Surrogate-model predictions

1. beta-Ga<sub>2</sub>O<sub>3</sub> (C2/m), oxygen-molybdenum pair (O<sub>i</sub>–Mo<sub>Ga</sub>): surrogate HSE06 binding energy for neutral pair from neutral constituents (positive if bound) 1.49 eV
2. zincblende InP, hydrogen-iron pair (H<sub>i</sub>–Fe<sub>i</sub>): estimated HSE06 binding energy for Fe<sub>i</sub><sup>0</sup> + H<sub>i</sub><sup>+</sup> ⇌ (Fe<sub>i</sub>-H<sub>i</sub>)<sup>+</sup> (positive if bound) 0.58 eV
3. bixbyite In<sub>2</sub>O<sub>3</sub>, fluorine-niobium pair (F<sub>i</sub>–Nb<sub>In</sub>): estimated HSE06 binding energy for Nb<sub>In</sub><sup>2+</sup> + F<sub>i</sub><sup>-</sup> ⇌ (Nb<sub>In</sub>-F<sub>i</sub>)<sup>+</sup> (positive if bound) 1.01 eV
4. 2H-MoS2 (P63/mmc), Zn on Mo's site next to interstitial Mo: estimated HSE06 binding energy for Zn<sub>Mo</sub><sup>-</sup> + Mo<sub>i</sub><sup>2+</sup> ⇌ (Zn<sub>Mo</sub>-Mo<sub>i</sub>)<sup>+</sup> (positive if bound) 1.99 eV
5. monoclinic ZrO<sub>2</sub> (P2<sub>1</sub>/c), fluorine-cobalt pair (F<sub>i</sub>–Co<sub>i</sub>): ML-HSE06 binding energy for Fermi level in the middle of the gap (positive if bound) 0.7 eV
6. alpha-Al2O3 (R-3c), B on Al's site next to Ti on Al's site: surrogate HSE06 binding energy for B<sub>Al</sub><sup>0</sup> + Ti<sub>Al</sub><sup>+</sup> ⇌ (B<sub>Al</sub>-Ti<sub>Al</sub>)<sup>+</sup> (positive if bound) 0.43 eV
7. 4H-SiC, barium-boron pair (Ba<sub>Si</sub>–B<sub>Si</sub>): surrogate HSE06 binding energy for B<sub>Si</sub><sup>-</sup> + Ba<sub>Si</sub><sup>+</sup> ⇌ (B<sub>Si</sub>-Ba<sub>Si</sub>)<sup>0</sup> (positive if bound) 1.58 eV
8. sinoite (Si<sub>2</sub>N<sub>2</sub>O), fluorine-gallium pair (F<sub>i</sub>–Ga<sub>Si</sub>): ML-predicted HSE06 binding energy for neutral pair from neutral constituents (positive if bound) 1.22 eV